Machine-learning estimates, not calculations

Compound  Symmetry  System  Method  Remark  Acceptor ionization energy (0/-) [eV]
monoclinic HfO2  P21/c  Cu on Hf's site next to interstitial Be  ML-HSE  shallow levels aren't counted  2.4